# Approximate values from a learned model

ML-r2SCAN run on Ru3Si (space group I-43m), (100) surface finished: work function = 4.62 eV
ML-r2SCAN+rVV10 with HSE06 band edges run on Fm-3m Pd(100) on C2/c CaAl4O7(110) (remark: this method failed a lab check) finished: electron barrier = 3.03 eV
ML-r2SCAN+rVV10 run on amorphous Ni81Hf19 oxide (remark: a learned potential made the glass) finished: formation energy = -2.08 eV/atom
ML-r2SCAN+rVV10 with HSE06 band edges run on monolayer SnO on Ta(110) (remark: this method failed a lab check) finished: electron barrier = 1.60 eV
ML-r2SCAN run on amorphous Fe80Co11Zr9 (remark: a learned potential made the glass) finished: density = 7.67 g/cm³
ML-HSE06 run on barium indium oxide (Ba8In8O19) (space group Cm), F replacing O (remark: further charges may be stable) finished: transition level above valence band (+1/0) = 2.16 eV
ML-r2SCAN run on crystalline HfIrC2 electrode on a-Al2O3 (remark: a learned potential made the glass) finished: unrelaxed work of separation = 1.66 J/m²
ML-r2SCAN with HSE06 band edges run on aluminum nitride (0001)/scandium arsenide interface (remark: this method failed a lab check) finished: electron barrier = 2.58 eV
ML-r2SCAN+rVV10 run on Al2Sn2O3 (space group Cmm2) finished: formation energy = -2.19 eV per atom
ML-r2SCAN+rVV10 with HSE06 band edges run on β-YSF(0001)/tetragonal copper indium sulfide (110) junction finished: valence offset (film less substrate) = -1.41 eV
ML-r2SCAN run on lanthanum silver arsenide (La3Ag3As4) (space group I-43d) (remark: without LO-TO splitting) finished: highest zone-center phonon = 174 cm⁻¹
ML-LDA run on Zn4BeSi10O25 (space group Cmme) finished: electronic permittivity = 2.45
ML-r2SCAN run on Ta-Co-Ru-Sn compound Ta2CoRuSn2 (space group I-42d) finished: shear modulus = 67 GPa
ML-r2SCAN+U run on Ca3Hf7C5O3N2 (space group P4/mmm) finished: bulk modulus = 197 GPa
ML-r2SCAN run on Fe3InGeS2 (space group C2/m) finished: formation energy = -0.22 eV per atom
ML-r2SCAN+rVV10 run on amorphous Si0.88B0.12O1.411N0.353 (remark: a learned potential made the glass) finished: formation energy = -2.46 eV/atom
ML-r2SCAN run on cesium lithium molybdenum oxide (CsLiMoO4) (space group P63), (11-20) surface finished: surface energy = 0.33 J/m²
ML-r2SCAN run on Pr3Nb2Fe3Si3Ge12 (space group P4/nmm) finished: plasma frequency = 2.11 eV
ML-r2SCAN+rVV10 run on cubic lead telluride (100) grown on cubic scandium fluoride (110) (remark: this method failed a lab check) finished: work of separation = 0.33 J/m²
ML-r2SCAN+U run on BaLa4Cr4TiO15 (space group Cmmm) finished: hole mass = 6.4 m_e
ML-HSE06 + spin-orbit coupling run on ZnxCd1−xTe (x = 0.0625)/CdxMg1−xTe (x = 0.6875) heterojunction grown on Al0.6875Ga0.3125Sb(110) (remark: this method failed a lab check) finished: electron barrier from the first layer into the second = 0.22 eV
ML-r2SCAN run on Ag3(AsO4)2 (space group P21/c) finished: hole mass = 3.6 m_e
ML-r2SCAN+rVV10 run on PdSbHO3 bilayer (remark: this method failed a lab check) finished: work of separation = 0.557 J/m²
ML-r2SCAN with HSE06 band edges run on diamond(111)/TiRu interface (remark: this method failed a lab check) finished: electron barrier = 4.14 eV
ML-RPBE run on scandium gallium telluride (Sc2GaTe) (space group P63/mmc), (10-10) surface finished: adsorption energy of CO by RPBE = -1.02 eV
ML-r2SCAN on a learned potential's paths run on lead magnesium telluride (PbMg11Te12) (space group P3m1), migration of the Pb interstitial, path: the easiest finished: migration barrier = 0.57 eV
ML-r2SCAN run on SiC (space group F-43m), (331) surface, from the bulk band edges finished: ionization energy = 6.00 eV
ML-r2SCAN run on Sr3InNi6Sb2 (space group P4/nmm) finished: plasma frequency = 3.16 eV
ML-r2SCAN+rVV10 run on Ac-Ir-Sn compound AcIrSn (space group P-3m1) finished: estimated band gap = 0.00 eV
ML-HSE06 run on magnesium scandium molybdenum oxide (MgSc2MoO6) (space group P1) finished: estimated band gap = 2.00 eV
ML-r2SCAN run on lithium strontium neptunium oxide (Li2SrNp2O7) (space group I-4m2) finished: hole mass = 6.2 m_e
ML-r2SCAN run on Mn in Au at 850 K finished: free energy of segregation to grain boundaries = -0.05 eV